Surrogate-model predictions

formula; system; functional; remark; E_CBM - E(+3/+1) [eV]
baddeleyite-type HfO2; As_Hf–C_O center; ML-HSE; shallow levels aren't counted; 2.8